compound  functional  remark  work of adhesion (at most twice the metal's surface energy) [J/m²]
RuAl(110)/corundum-structured Al2O3(11−20)  ML-r2SCAN+rVV10  this method failed a lab check  1.59